KMn<sub>2</sub>TlV<sub>2</sub>Br<sub>6</sub>Cl<sub>6</sub> in #5 by ML-r²SCAN+U shifted to the HSE06 gap -> birefringence at long wavelengths 0.039